Machine-learning estimates, not calculations

## β-Si3N4, Ca on the Si site beside substitutional C on the N sublattice
estimated HSE06 results
fixed-charge binding energy (q = -1): 1.2 eV

## HfZrO4 in Pc, Al_Hf substitution next to substitutional Ca on the Hf sublattice, an ordered alloy
ML-estimated HSE06 results
remark: shallow levels aren't counted
distance of the 0/-1 level below the conduction band: 4.53 eV

## hexagonal BN, nearest-neighbor pair of a Li atom occupying a B site and a B_N substitution
ML-HSE06 results
binding energy (positive if they attract) (between neutral defects): 3.84 eV

## CaF2 in Fm-3m, Ta_i(+2), fluorite-type
ML-predicted r2SCAN results
rate-limiting migration barrier: 1.97 eV

## wurtzite ZnO in P63mc, Re_Zn substitutional defect and one Si atom in place of a host Zn atom on neighbouring sites
ML-estimated HSE06 results
E_B (neutral): -0.98 eV

## SnO2 in P42/mnm, migration of interstitial Sr, rutile, charge +2
ML-estimated HSE06 results
hopping barrier for long-range diffusion: 0.65 eV

## wurtzite BeO, Sc at a Be site beside Sb on the Be site
ML-predicted HSE06 results
association energy for Sb_Be(-1) + Sc_Be(+1) → Sb_Be–Sc_Be(0): 1.43 eV

## 4H-SiC, Si-site vanadium neighboring Si-site Bi
ML-predicted HSE06 results
remark: shallow levels aren't counted
(+2/+1) CTL above the VBM: 0.62 eV

## zinc-blende BAs, Ga_B-V_B pair
estimated HSE06 results
binding energy (positive if they attract) (Fermi level at the valence band's top): 0.48 eV

## bixbyite In2O3 in Ia-3, nearest-neighbour pair of the Cu_i defect and one Ga atom in place of a host In atom
surrogate HSE06 results
complex binding energy for total charge +3: 0.57 eV

## zinc-blende ZnTe, F_i interstitial beside Ti substituting for Zn
ML-estimated HSE06 results
binding energy for E_F pinned at the conduction band's bottom: 0.15 eV

## rutile TiO2, Al_Ti substitutional defect in the first coordination shell of substitutional Hf on the Ti site
ML-estimated HSE06 results
remark: shallow levels aren't counted
0/-1 level relative to the VBM: 0.36 eV